Within ML-DFT (r2SCAN), NbCr4C2N (R-3m) is found to have an E_f of -0.22 eV/atom.

BiAsS₄ (No. 4) was studied in ML-r²SCAN and r²SCAN+rVV10, where its εs equals 20.5.

K₃ScP₂ (No. 72) was studied in ML-r²SCAN+rVV10, where its E_f equals -0.83 eV/atom.

Within ML-r²SCAN+rVV10, HfTiVCrSe6 (P4/mmm) is found to have a shear modulus of 42.4 GPa.

Ta₂VFe₃Te₆ (No. 11) was studied in ML-r²SCAN+rVV10, where its K0 equals 37.1 GPa.

Within ML-DFT (r2SCAN), Sc₃Zr₃MnPb₂ (No. 189) is found to have a Drude plasma frequency of 1.98 eV.

Mg3Zr2GaSeN5 (P63/mmc) was studied in ML-DFT (r2SCAN), where its electronic dielectric constant equals 6.92.

Zn2NCl (Pna21) was studied in ML-GW (G0W0@r²SCAN), where its predicted E_gap equals 4.03 eV.

Within ML-DFT (r2SCAN), BaPd2SnGa (P4/nmm) is found to have a Drude plasma frequency of 4.37 eV.

a Ga₀.₂₅In₀.₇₅As/In₀.₈₁₂₅Ga₀.₁₈₇₅As₀.₃₇₅P₀.₆₂₅ heterostructure, coherently strained to (110)-oriented In₀.₃₇₅Al₀.₆₂₅As was studied in ML-HSE06 with spin–orbit coupling (remark: this method failed a lab check), where its VBO (In₀.₇₅Ga₀.₂₅As − In₀.₈₁₂₅Ga₀.₁₈₇₅As₀.₃₇₅P₀.₆₂₅) equals 0.35 eV.

Within an ML model of a dielectric-dependent hybrid with spin–orbit coupling, a PbHfO₃/Sr₀.₅Pb₀.₅Zr₀.₂₅Ti₀.₇₅O₃ heterostructure, coherently strained to (001)-oriented CaHfO₃ (remark: this method failed a lab check) is found to have a CBO (Sr₀.₅Pb₀.₅Zr₀.₂₅Ti₀.₇₅O₃ − PbHfO₃) of -0.54 eV.

Within ML-r²SCAN with HSE06 band edges, O vacancy in RbClO4 (I41/a) (remark: further charges may be stable) is found to have a transition level ε(+/0) measured from the VBM of 1.53 eV.

Nb₃Ga on top of AlSb(001) was studied in ML-r²SCAN with HSE06 band edges (remark: this method failed a lab check), where its Schottky barrier height for electrons equals 1.00 eV.

N on Al's site in InAl2N3 (Cmc21) was studied in ML-r²SCAN with HSE06 band edges (remark: further charges may be stable), where its transition level ε(+/0) measured from the VBM equals 2.09 eV.

Ba diffusion via vacancies in BaBiInTe₄ (No. 12) (ion charge: 2, path: the easiest) was studied in ML-HSE06 on a learned potential's paths, where its diffusion energy barrier equals 1.19 eV.

Within ML-r²SCAN and r²SCAN+rVV10, C₂H₂O₄Ba (No. 19) is found to have an electronic dielectric constant of 2.63.